These calculated values have been blurred a little, so none is exact.

The table lists the approximate r²SCAN migration energy in the (0 0 1) plane for Cr_{i} migration in hexagonal La2O3 (q=+3, unpaired electrons: 3) (remark: The lowest form's or the saddle's largest moves, in the smaller cell and then in HSE06, add up to over 0.8 Å, so HSE06's value is less sure) as about 1.5 eV.
Question: For As_{i} migration in diamond-cubic C (q=-1) (remark: The program warned of excitonic_instability at the lowest form or on the highest hop, so an electronic state may not be the lowest; At the highest saddle the closed shell isn't the lowest electronic state; If the spin changes on the way, to 2 unpaired electrons, the barrier in r2SCAN could be as low as 7.31 eV; If the spin changes on the way, to 2 unpaired electrons, the barrier in HSE06 could be as low as 7.57 eV), what is the migration barrier in all three dimensions in approximate r²SCAN? Answer: 7.96 eV.
According to approximate r²SCAN, the migration barrier in all three dimensions for He_{i} migration in Nb equals 0.3 eV.
We consider Mg_{i} migration in β-Ga2O3 (q=+2), for which the approximate HSE06 migration barrier along [0 1 0] is about 0.99 eV.
Within the approximate HSE06 approximation, the migration barrier along [0 0 1] for As migration by the interstitial mechanism in Si2N2O (Cmc21, orthorhombic, charge +1) (remark: At the highest saddle the closed shell isn't the lowest electronic state; If the spin changes on the way, to 2 unpaired electrons, the barrier in r2SCAN could be as low as 0.53 eV; If the spin changes on the way, to 2 unpaired electrons, the barrier in HSE06 could be as low as 0.58 eV) takes the value about 1.14 eV.
Estimated migration barrier in all three dimensions for Zr_{i} migration in GaP (gallium phosphide) (q=0, unpaired electrons: 2) (approximate HSE06): 2.00 eV.
According to approximate r²SCAN, the migration barrier in all three dimensions for migration of the Al_{Au}–V_{Au} pair in Au equals about 0.39 eV.
This section concerns migration of the S_{Si}–V_{Si} pair in 4H-SiC (q=+1, unpaired electrons: 1), whose migration energy in the (0 0 1) plane in approximate r²SCAN is 6.03 eV.
System: Zn_{i} migration in monoclinic ZrO2 (q=0); functional: approximate HSE06; E_m (along [0 1 0] and possibly other directions): about 3.2 eV.
The approximate r²SCAN migration barrier along [0 0 1] for H migration by the interstitial mechanism in ZrSiO4 (I41/amd, zircon-type, charge +1) is about 0.8 eV.
For Pd migration by the interstitial mechanism in HfSiO4 (I41/amd, zircon-type, charge +2), the approximate HSE06 migration barrier along [0 0 1] is about 0.61 eV.
Evaluating the migration barrier along [0 0 1] for P_{i} migration in β-Si3N4 (q=+1) with approximate r²SCAN gives 0.18 eV.
[approximate r²SCAN] The migration barrier in all three dimensions for Fe migration by the interstitial mechanism in InP (F-43m, zinc-blende, charge +1, unpaired electrons: 3) (remark: The search reached its limit of time before it had tried every likely hop, so a lower path is likelier than usual) is 1.0 eV.
For He migration by the interstitial mechanism in Co (P63/mmc, hcp), the migration barrier in all three dimensions at the approximate r²SCAN level of theory is about 0.83 eV.
Using approximate HSE06, we find that the migration energy in the (0 0 1) plane for W_{i} migration in tetragonal SnO (q=+3, unpaired electrons: 1) (remark: r2SCAN's barrier changed by +0.41 eV from the smaller supercell to the larger, so it may not be converged in the cell's size) is about 2.6 eV.
Our approximate r²SCAN estimate of the migration barrier in all three dimensions for Cr_{i} migration in ZnSe (zinc selenide) (q=+1, unpaired electrons: 5) is 0.15 eV.
